Estimates, from a fitted model

For each compound: ML-estimated atomic volume Ω [Å³/atom]; ML-estimated room-temperature thermal conductivity [W/m·K]; ML-estimated highest Raman-active frequency [wavenumbers]; ML-estimated melting point [kelvin]; ML-estimated formation enthalpy per atom [eV/atom]
LiC₂ON₈H₂, 10.67 2.09 3248 442 0.01
Ba₂NiB₂O₆, 12.83 3.01 1260 1707 -2.7
PrSnI₅O₁₆, 15.77 1.12 823 878 -0.9
TlMo2C, 14.83 22.5 678 1762 0.03
NaB5H9Rh2O12, 9.51 2.08 3090 694 -1.7
PrCo₃(RuO₃)₄, 10.46 3.59 673 1574 -1.5
Er₆FeBi₂, 26.7 1.26 169 1568 -0.55
Sr₄LiZr₃CuO₉, 13.80 5.1 696 2024 -3.0